Surrogate-model predictions for known or invented materials.

Calculations on Fe$_{2}$TeS (No. 25) with ML-r2SCAN meta-GGA yield an ε$_{2}$ at 1 eV excluding the intraband (Drude) term of 9.0.
With ML-r2SCAN meta-GGA, we obtain for La$_{2}$F$_{4}$Ga$_{3}$Al (No. 115) an ε$_{2}$ at 1 eV excluding the intraband (Drude) term of 14.7.
With ML-r2SCAN meta-GGA, we obtain for V$_{10}$Ga$_{2}$Ge$_{2}$IrRu$_{12}$ (No. 160) an ε$_{2}$ at 1 eV excluding the intraband (Drude) term of 28.6.
With ML-r2SCAN meta-GGA, we obtain for V$_{2}$CuSb$_{3}$ (No. 115) an ε$_{2}$ at 1 eV excluding the intraband (Drude) term of 21.5.
With ML-r2SCAN meta-GGA, we obtain for La4Y2Al3Pt9 (Pm) an ε$_{2}$ at 1 eV excluding the intraband (Drude) term of 34.8.
Calculations on Ca$_{2}$GeSi$_{2}$ (No. 55) with ML-r2SCAN meta-GGA yield an ε$_{2}$ at 1 eV excluding the intraband (Drude) term of 21.7.
Calculations on Nb$_{5}$Se$_{2}$O$_{2}$ (No. 12) with ML-r2SCAN meta-GGA yield an ε$_{2}$ at 1 eV excluding the intraband (Drude) term of 34.0.
With ML-r2SCAN meta-GGA, we obtain for Ti$_{4}$NiPd (No. 65) an ε$_{2}$ at 1 eV excluding the intraband (Drude) term of 40.8.
With ML-r2SCAN meta-GGA, we obtain for Zr$_{6}$ZnSn (No. 225) an ε$_{2}$ at 1 eV excluding the intraband (Drude) term of 53.9.
Calculations on Sn2Si (P-3m1) with ML-r2SCAN meta-GGA yield an ε$_{2}$ at 1 eV excluding the intraband (Drude) term of 9.0.
With ML-r2SCAN+rVV10, we obtain for AlSnS$_{2}$ (No. 166) an ε$_{2}$ at 1 eV excluding the intraband (Drude) term of 3.83.
With ML-r2SCAN+rVV10, we obtain for La6AsO3S2 (C2/m) an ε$_{2}$ at 1 eV excluding the intraband (Drude) term of 14.3.